Surrogate-model predictions

Q: What does ML-estimated r2SCAN+rVV10 give for I4/m Hf5Te4(110) on Pnma IrGe(011)?
A: The interface separation energy is 1.86 J/m2.

Q: What does ML-estimated r2SCAN+rVV10 give for Pm-3m Ti3InN(100) on Pa-3 PtP2(100) (remark: this method failed a lab check: work of separation)?
A: The interface separation energy is 3.66 J/m2.

Q: What does ML-estimated r2SCAN+rVV10 give for β-W (100) deposited on SiSe2 (110) (remark: this method failed a lab check: work of separation)?
A: The interface separation energy is 1.9 J/m2.

Q: What does ML-estimated r2SCAN+rVV10 give for Pd4Se (001) deposited on Sb (0001)?
A: The interface separation energy is 2.23 J/m2.

Task: estimate the ML-estimated r2SCAN+rVV10 result for SrGa4 (112) deposited on LaPt2 (100).
Answer: interface separation energy 2.14 J/m2

Q: What does ML-estimated r2SCAN+rVV10 give for hexagonal NbN (10-12) deposited on Mo2GaC (10-12)?
A: The interface separation energy is 3.93 J/m2.

Q: What does ML-estimated r2SCAN+rVV10 give for Ti2InN (0001) deposited on BaS (100) (remark: this method failed a lab check: work of separation)?
A: The interface separation energy is 1.3 J/m2.

Task: estimate the ML-estimated r2SCAN+rVV10 result for Ag(111) on HfSi2(101) (C49 structure) (remark: this method has passed no lab check, and failed one on pairs that react).
Answer: work of interfacial separation per unit area 2.05 J/m2

Task: estimate the ML-estimated r2SCAN+rVV10 result for R-3m LaCuO2(01-12) on P-3m1 BaMg2Sb2(10-11).
Answer: interface separation energy 0.77 J/m2

Q: What does ML-estimated r2SCAN+rVV10 give for Mg (0001) deposited on Ca4P2O (001) (remark: this method failed a lab check: work of separation)?
A: The interface separation energy is 0.71 J/m2.

Task: estimate the ML-estimated r2SCAN+rVV10 result for the Rh (111)–rutile-type OsO2 (110) interface (remark: this method has passed no lab check, and failed one on pairs that react).
Answer: work of interfacial separation per unit area 2.33 J/m2

Task: estimate the ML-estimated r2SCAN+rVV10 result for Zr2InN (10-10) deposited on Dy (10-10).
Answer: interface separation energy 1.98 J/m2

Q: What does ML-estimated r2SCAN+rVV10 give for Immm V3B4(001) on Fm-3m SnTe(100) (remark: this method failed a lab check: work of separation)?
A: The interface separation energy is 2.45 J/m2.

Q: What does ML-estimated r2SCAN+rVV10 give for Cr3C2 (001) deposited on MgAl2O4 (110) (remark: this method failed a lab check: work of separation)?
A: The interface separation energy is 1.68 J/m2.

Task: estimate the ML-estimated r2SCAN+rVV10 result for Pnma CoB(110) on R-3m RbLuS2(10-14) (remark: this method failed a lab check: work of separation).
Answer: interface separation energy 1.33 J/m2

Q: What does ML-estimated r2SCAN+rVV10 give for MnPt (101) deposited on TaIr3 (111)?
A: The interface separation energy is 4.84 J/m2.

Q: What does ML-estimated r2SCAN+rVV10 give for Sr (10-11) deposited on TiSe (10-10)?
A: The interface separation energy is 1.14 J/m2.

Task: estimate the ML-estimated r2SCAN+rVV10 result for Ni (100) deposited on ZrGeO4 (001) (remark: this method failed a lab check: work of separation).
Answer: interface separation energy 1.62 J/m2

Q: What does ML-estimated r2SCAN+rVV10 give for Pnma BaI2(100) on I4/mmm Ca4Bi2O(001)?
A: The interface separation energy is 0.36 J/m2.

Task: estimate the ML-estimated r2SCAN+rVV10 result for TiAl (101) deposited on BaSe3 (100) (remark: this method failed a lab check: work of separation).
Answer: interface separation energy 2.52 J/m2

Q: What does ML-estimated r2SCAN+rVV10 give for Nb2B3 (010) deposited on Tc (10-10)?
A: The interface separation energy is 4.71 J/m2.

Task: estimate the ML-estimated r2SCAN+rVV10 result for ScPdSb (100) deposited on SrS2 (001).
Answer: interface separation energy 2.52 J/m2

Task: estimate the ML-estimated r2SCAN+rVV10 result for Pm-3m YAg(100) on Fm-3m TbAs(100).
Answer: interface separation energy 2.19 J/m2

Q: What does ML-estimated r2SCAN+rVV10 give for ZrNi3 (10-10) deposited on SrGeTeO6 (0001) (remark: this method failed a lab check: work of separation)?
A: The interface separation energy is 1.35 J/m2.